## Hf2VMn3 (space group No. 123)
ML-r2SCAN meta-GGA results
ωp: 4.3 eV

## BaY2S3 (space group No. 62)
ML-r2SCAN meta-GGA results
ωp: 3.5 eV

## Sr6Au3Bi (space group No. 11)
ML-r2SCAN meta-GGA results
ωp: 1.5 eV

## Y2Pt4Zn3Ga (space group No. 115)
ML-r2SCAN meta-GGA results
ωp: 4.5 eV

## Sr3PdAu3 (space group No. 12)
ML-r2SCAN meta-GGA results
ωp: 3.1 eV

## Sc5Ga4 (space group No. 193)
ML-r2SCAN meta-GGA results
ωp: 1.9 eV

## Ca5Rh2Bi (space group No. 140)
ML-r2SCAN meta-GGA results
ωp: 2.1 eV

## TaW2Pd6 (space group No. 12)
ML-r2SCAN meta-GGA results
ωp: 3.8 eV

## TmZr3 (space group No. 194)
ML-r2SCAN meta-GGA results
ωp: 3.2 eV

## CaV (space group No. 63)
ML-r2SCAN meta-GGA results
ωp: 2.4 eV

## MoFeNiRh (space group No. 119)
ML-r2SCAN meta-GGA results
ωp: 4.6 eV

## Mg3CuAg4 (space group No. 139)
ML-r2SCAN meta-GGA results
ωp: 8.1 eV

## LaZn2Sn2 (space group No. 147)
ML-r2SCAN meta-GGA results
ωp: 3.9 eV

## Tb2RuGe2 (space group No. 12)
ML-r2SCAN meta-GGA results
ωp: 2.0 eV

## Hf2MnSn2Ir6 (space group No. 1)
ML-r2SCAN meta-GGA results
ωp: 2.3 eV

## Zr2Si3B5 (space group No. 72)
ML-r2SCAN meta-GGA results
ωp: 4.5 eV